crystal & space group & theory & ω$_p$ [eV] \\
\hline
CeIrZn3 & I4mm & ML-r2SCAN & 3.40 \\